Surrogate-model predictions

crystal & system & functional & binding energy of the neutral pair [eV] \\
\hline
monoclinic HfO2 & Be on Hf's site next to Ta on Hf's site & ML-predicted HSE06 & 3.62 \\